chalcopyrite MgSb2Sn, In_Sn by an ML model of the study of a defect (r2SCAN, against HSE06's band edges) (remark: further charges may be stable) -> defect formation energy (DFE) with EF at the center of the band gap, under defect-favoring growth conditions 0.20 eV
B2Ni3Y [P6/mmm, No. 191] by ML-DFT-r2SCAN -> bulk resistivity at room temperature 29.1 micro-ohm cm